Machine-learning estimates, not calculations

tetragonal MoSi2(001)/cubic RbCl(110) was studied in estimated r2SCAN+rVV10 (remark: this method failed a lab check: work of separation), where its work of separation per unit area equals 0.4 J/m2.
Within estimated r2SCAN+rVV10, cubic ScNi2(111)/hexagonal Hf3Al3C5(0001) is found to have a work of separation per unit area of 3.7 J/m2.